Rough figures, taken from calculations and perturbed at random.

The value we adopt for the approximate DFT-r2SCAN trap level E_t − E_v (-/2-) of a substitutional In impurity at the Ga site adjacent to a substitutional C impurity at the O site in monoclinic gallium oxide is 2.76 eV.
In the case of a substitutional S impurity at the N site adjacent to a substitutional S impurity at the N site in boron nitride (F4̄3m), the trap level E_t − E_v (2+/0) from approximate DFT-r2SCAN is about 4.4 eV.
Density functional theory with approximate DFT-r2SCAN puts the trap level E_t − E_v (0/-) for F at an interstitial site adjacent to a substitutional S impurity at the C site in 4H-silicon carbide (P6₃mc) at about 2.71 eV.
For a system consisting of O at an interstitial site adjacent to a substitutional Ti impurity at the Si site in 4H-silicon carbide, the approximate DFT-HSE06 trap level E_t − E_v (+/0) is about -0.07 eV.
Property: trap level E_t − E_v (+/0); system: H at an interstitial site adjacent to a substitutional N impurity at the O site in wurtzite zinc oxide; approximate PBE0 value: about 0.6 eV.
Turning to a substitutional Zn impurity at the Al site adjacent to a substitutional Ga impurity at the Al site in α-alumina, the approximate DFT-HSE06 trap level E_t − E_v (0/-) amounts to about 1.32 eV.
With approximate DFT-r2SCAN, the trap level E_t − E_v (2+/0) for B on Si's site next to F on C's site in 4H-SiC (P63mc) is 1.3 eV.
The approximate DFT-r2SCAN prediction for the trap level E_t − E_v (0/-) of a W monovacancy in 2H-tungsten diselenide is about 0.28 eV.
